Ba4Ca8Rh3S3 (Cmcm) / ML-DFT-r2SCAN / mean imaginary dielectric constant ε₂ due to interband transitions at wavelengths of 800 to 2500 nm: 15.4
RuCuMgY3 (P422) / ML-DFT-r2SCAN / mean imaginary dielectric constant ε₂ due to interband transitions at wavelengths of 800 to 2500 nm: 37.5